Neither calculated nor measured, every value below is a machine-learned model's estimate of what the named method would find. Some random noise has been added.

With surrogate r²SCAN+rVV10, the interfacial work of separation (both surfaces relaxed, impurity retained by the one that binds it more strongly) for a film of Mg(0001) on anti-rutile-type Ti₂N(111) with an amount of N equivalent to 1.07 ML at the interface (remark: this method has passed no lab check, and failed one on pairs that react) is 1.64 J m-2.
Note that the surrogate r2SCAN meta-GGA best-site segregation energy (interface minus semiconductor interior) for an interstitial Pt atom at the junction of Li and Ge(110) (remark: an idealized interface) is -2.3 eV.
The short answer is that the surrogate r2SCAN meta-GGA segregation energy (minimum dopant energy over interface sites minus its energy within the semiconductor) for As occupying one Si site at the plane of contact between Be (hcp) and Si(110) (remark: an idealized interface) is -0.9 eV.
Property: complex binding energy (neutral defects, energy released on pairing); system: the Be-Mg pair (Be_Al–Mg_Al) in aluminum arsenide (AlAs); surrogate HSE06 hybrid DFT value: about 0.7 eV.
Surrogate HSE06 hybrid DFT interstitial-to-cluster binding energy for the complex formed when interstitial Mn joins a single CV defect in diamond-cubic Ge (Fd-3m) (remark: all defects neutral): 4.5 eV.
Result for a single Pt atom replacing W with substitutional Ti on the W site as its nearest neighbour in 1L WSe₂, surrogate HSE06 hybrid DFT level, pair stabilization energy (energy saved by combining two neutral defects into a neutral complex): 0.9 eV.
For interstitial S next to interstitial W in zinc blende Si0.5Ge0.5 (atomically ordered alloy), the binding energy (positive if they attract) (between neutral defects) at the surrogate HSE06 hybrid DFT level of theory is 0.51 eV.
In this work, the pairing energy (energy released on pairing) for neutral pair from neutral constituents for a complex of a Pd interstitial defect and Cu replacing Mo (Pd_{i}–Cu_{Mo}) in 2H-molybdenum disulfide (P6_3/mmc, hexagonal) at the surrogate HSE06 hybrid DFT level is 2.1 eV.
Method: surrogate HSE06 hybrid DFT; property: binding energy of the complex (isolated defects minus complex) for neutral pair from neutral constituents; structure: a complex of silver at a substitutional site and scandium at a substitutional site in diamond (C); value: 2.6 eV.
If you need the binding energy (positive if they attract) (between neutral defects) for Mo on Si's site next to interstitial O in diamond cubic Si (Fd-3m), surrogate HSE06 hybrid DFT gives 0.3 eV.
